Neural-network predictions for materials that may not exist:

When amorphous aluminum silicon calcium oxynitride (Si/(Al+Si+Ca) = 0.41, Ca/(Al+Si+Ca) = 0.12, N/(N+O) = 0.17) is calculated with ML-r2SCAN (remark: a learned potential made the glass), the static dielectric constant is 8.
When NaLi3PH3C2O9 (#5) is calculated with ML-r2SCAN and r2SCAN+rVV10, the electronic permittivity is 2.3.